Surrogate-model predictions

hexagonal La2O3 in P-3m1, P-on-La substitution adjacent to the Nb-on-La substitution
functional: surrogate HSE06
fixed-charge binding energy for Nb_La(+1) + P_La(0) → Nb_La–P_La(+1): 0.79 eV

theta-Al2O3 in C2/m, Hf on Al's site next to S on O's site
functional: estimated HSE06
remark: shallow levels aren't counted
+3/+1 level relative to the VBM: 0.79 eV

silicon, complex of P at a Si site and a C_i interstitial
functional: estimated HSE06
charge-conserving binding energy for P_Si(+1) + C_i(-1) + e⁻ → P_Si–C_i(-1): 1.11 eV

TiO2, vacancy-mediated Ba_Ti (V_Ti partner) carrying total charge -6, rutile
functional: ML-r2SCAN
migration enthalpy: 2.18 eV

zinc-blende ZnS, Cd_Zn-Si_Zn pair
functional: ML-HSE06
remark: shallow levels aren't counted
transition level above valence band (+2/0): 2.4 eV

tungstenite (WS2) in P63/mmc, nearest-neighbour pair of Sc at a site normally held by W and a single Nb atom replacing W
functional: ML-predicted HSE06
remark: shallow levels aren't counted
-1/-2 thermodynamic level (from VBM): 0.41 eV

wurtzite GaN in P63mc, complex of Nb at a Ga site and Y at a Ga site
functional: surrogate HSE06
pair binding energy for a Fermi level at the conduction band's bottom: 0.21 eV

HfZrO4 in Pc, Mn_Zr substitutional defect as a nearest neighbour of Ga substituting for Hf, an ordered alloy
functional: ML-estimated HSE06
remark: shallow levels aren't counted
energy of the -1/-2 transition above the valence band top: 2.13 eV

monoclinic HfO2 in P21/c, interstitial Mn next to As occupying one Hf site
functional: estimated HSE06
remark: shallow levels aren't counted
(-2/-3) level measured from the valence band maximum: 5.1 eV

quartz-type GeO2, Ag on Ge's site next to P on Ge's site
functional: estimated HSE06
binding energy (attraction positive) for Ag_Ge(-1) + P_Ge(+1) → Ag_Ge–P_Ge(0): 1.43 eV

bixbyite In2O3 in Ia-3, nearest-neighbour configuration of one P atom in place of a host O atom and F at a site normally held by O
functional: ML-predicted HSE06
binding energy (positive if they attract) (F_O(+1) + P_O(+1) → F_O–P_O(+2)): -0.04 eV

monoclinic ZrO2 in P21/c, one Ti atom in place of a host Zr atom and Cu at an interstitial site side by side
functional: ML-estimated HSE06
remark: shallow levels aren't counted
0/-1 thermodynamic level (from VBM): 4.76 eV